Predictions of a model fitted to DFT for possibly hypothetical materials (not calculations):

LaGa$_{2}$SiP (I4mm)
functional: ML-r2SCAN
longitudinal wave speed c$_{L}$: 4.70 km/s

SrIn$_{12}$As$_{3}$Pd$_{6}$ (I$\bar{4}$m2)
functional: ML-r2SCAN
longitudinal wave speed c$_{L}$: 3.81 km/s